The following values are all machine-learning estimates of the named functional's results, rather than calculations or measurements. Some random noise has been added.

In the case of an extra chlorine atom on the monolayer and one carbon atom in place of a host Mo atom in adjacent positions in the monolayer molybdenum ditelluride lattice, the neutral-state binding energy from surrogate HSE06 is 0.97 eV.
The binding energy E<sub>b</sub> (neutral pair from neutral constituents, positive means attraction) that surrogate HSE06 assigns to a complex of substitutional Cd on the Sn site and H in an interstitial position in α-SnO is 1.36 eV.
Property: binding energy (positive if they attract) (between neutral defects); system: the (B_i + Fe_i) complex in wurtzite aluminum nitride (P6_3mc); surrogate HSE06 value: 1.7 eV.
The surrogate HSE06 functional places the binding energy Eb for neutral defects (energy cost of separating the pair) for the B–vacancy complex (B(Ca)–V(F)) in cubic CaF2 (Fm-3m, no. 225) at 0.4 eV.
The surrogate HSE06 data give the binding energy (positive if they attract) (between neutral defects) for the Cl_i–Bi_C complex in 4H-SiC (#186) as 2.6 eV.
The value we adopt for the surrogate HSE06 binding energy for neutral defects (positive if bound) of Fe_Hf-Au_i in o-hafnium dioxide (Pca21, no. 29) is 3.0 eV.
For a Ti interstitial adjacent to an As substitutional on O in zircon-type HfSiO4, the association energy for neutral pair from neutral constituents (energy released on pairing) expected from surrogate HSE06 is 5.3 eV.
The value we adopt for the surrogate HSE06 binding energy of the complex (positive means attraction) for neutral defects of a vacancy of Ge next to interstitial Ru in alpha-quartz GeO2 (P3121) is 10.2 eV.
What does surrogate HSE06 give for the association energy (> 0 is attractive) for neutral defects of As on Te's site next to Hf on Zn's site in ZnTe (F-43m)? 2.4 eV.
Checked the surrogate HSE06 binding energy (positive if they attract) (between neutral defects) for an interstitial F atom adjacent to an interstitial H atom in cubic MgO (Fm-3m) and got about 5.94 eV.
The surrogate HSE06 number for the binding energy (positive if they attract) (between neutral defects) of the F-Nb pair (F_O–Nb_La) in hexagonal lanthanum oxide is 0.55 eV.
At the surrogate HSE06 level, the pair binding energy (neutral pair from neutral constituents, positive means attraction) for the Nb_i–Se_O complex in baddeleyite (ZrO2) is 0.1 eV.
Question: For silicon on the S sublattice and substitutional fluorine on the S site on neighbouring sites in monolayer molybdenum disulfide (remark: all defects neutral), what is the pairwise binding energy in surrogate HSE06? Answer: 1.26 eV.
In the surrogate HSE06 description of Mg on Si's site next to interstitial Hf in HfSiO4 (I41/amd), the binding energy (positive if they attract) (between neutral defects) is 9.90 eV.
